Surrogate-model predictions

zinc blende GaAs, pair made of a Sr-on-Ga substitution and an As-site vacancy
functional: ML-estimated HSE06
pairing energy for Fermi level at the conduction band minimum (energy cost of separating the pair): 0.89 eV

baddeleyite-type HfO2, pair made of a F-on-O substitution and a Fe-on-Hf substitution
functional: estimated HSE06
pairing energy for (F_O-Fe_Hf)^•• formed from F_O^• + Fe_Hf^• (energy cost of separating the pair): -0.17 eV

rutile TiO2, V_O-mediated P_O diffusion, q=-1
functional: estimated r²SCAN
migration barrier: 2.59 eV

monoclinic ZrO2 [P2_1/c], pair made of a W-on-Zr substitution and a F interstitial defect
functional: estimated HSE06
pairing energy for neutral pair from neutral constituents (energy cost of separating the pair): 2.6 eV

ZrSiO4 [I4_1/amd], pair made of a C-on-Zr substitution and a P-on-Si substitution
functional: ML-HSE06
remark: shallow levels aren't counted
(−1/+1) charge transition level above the VBM: 4.37 eV

zircon-type HfSiO4, pair made of a N-on-O substitution and a Ti-on-Si substitution
functional: ML-estimated HSE06
pairing energy for neutral pair from neutral constituents (energy cost of separating the pair): 0.18 eV

α-quartz SiO2 [P3_221], pair made of a Hf-on-Si substitution and a Na-on-Si substitution
functional: ML-HSE06
pairing energy for (Hf_Si-Na_Si)′′ formed from Hf_Si^× + Na_Si′′ (energy cost of separating the pair): 0.61 eV

argutite (GeO2), pair made of an In-on-Ge substitution and a Mg-on-Ge substitution
functional: ML-estimated HSE06
remark: shallow levels aren't counted
(−2/−1) charge transition level above the VBM: 1.39 eV

α-Al2O3 [R-3c], pair made of a Sr-on-Al substitution and a Li interstitial defect
functional: ML-predicted HSE06
remark: shallow levels aren't counted
(−2/0) charge transition level above the VBM: 7.89 eV

orthorhombic Si2N2O, interstitial Ru (Ru_i) diffusion, q=+2
functional: surrogate r²SCAN
migration barrier: 0.81 eV

4H-SiC [P63mc], Sc on C's site next to interstitial O
functional: ML-estimated HSE06
pairing energy for Fermi level at the conduction band minimum (energy cost of separating the pair): 0.08 eV

ZnGaInO4 [P2/m], pair made of a Mg-on-Zn substitution and a Sc-on-In substitution, ordered alloy phase
functional: estimated HSE06
remark: shallow levels aren't counted
(0/+1) charge transition level above the VBM: 0.02 eV

zinc blende BAs, pair made of a Cu-on-B substitution and a Li-on-B substitution
functional: ML-HSE06
pairing energy for Fermi level in the middle of the gap (energy cost of separating the pair): 0.04 eV

rhombohedral AlLaO3 [R-3c], pair made of a Sr-on-Al substitution and a Ni interstitial defect
functional: ML-HSE06
pairing energy for (Sr_Al-Ni_i)^× formed from Sr_Al′ + Ni_i^• (energy cost of separating the pair): 0.45 eV

zinc blende InP [F-43m], pair made of a B-on-In substitution and a Sn-on-In substitution
functional: ML-predicted HSE06
pairing energy for (B_In-Sn_In)^• formed from B_In^× + Sn_In^• (energy cost of separating the pair): -0.03 eV

monoclinic Ga2O3, pair made of a Si-on-O substitution and a C interstitial defect
functional: ML-estimated HSE06
pairing energy for Fermi level at the conduction band minimum (energy cost of separating the pair): 1.34 eV

C [Fd-3m], Nb on C's site next to interstitial O
functional: estimated HSE06
remark: shallow levels aren't counted
(−1/+1) charge transition level above the VBM: 2.83 eV

wurtzite GaN [P6_3mc], pair made of a P-on-N substitution and a Cr interstitial defect
functional: ML-HSE06
pairing energy for Fermi level at the valence band maximum (energy cost of separating the pair): 0.26 eV

hexagonal BN, pair made of a Ca-on-B substitution and a Mo-on-B substitution
functional: surrogate HSE06
pairing energy for neutral pair from neutral constituents (energy cost of separating the pair): 2.95 eV

diamond-cubic Ge [Fd-3m], pair made of a Cu interstitial defect and a Cu interstitial defect
functional: ML-predicted HSE06
pairing energy for (Cu_i-Cu_i)^× formed from Cu_i^• + Cu_i^• + 2 e⁻ (energy cost of separating the pair): 0.05 eV

MgO [Fm-3m], pair made of a Be-on-Mg substitution and a N-on-O substitution
functional: estimated HSE06
pairing energy for neutral pair from neutral constituents (energy cost of separating the pair): 0.53 eV

cassiterite (SnO2), pair made of a Lu-on-Sn substitution and a Sr-on-Sn substitution
functional: ML-HSE06
remark: shallow levels aren't counted
(−2/−1) charge transition level above the VBM: 1.53 eV

HfZrO4 [Pc], Ca on Zr's site next to Na on Zr's site, an ordered alloy
functional: surrogate HSE06
remark: shallow levels aren't counted
(−1/0) charge transition level above the VBM: 0.91 eV

wurtzite AlN [P63mc], Zn on Al's site next to interstitial Co
functional: ML-estimated HSE06
pairing energy for neutral pair from neutral constituents (energy cost of separating the pair): 4.59 eV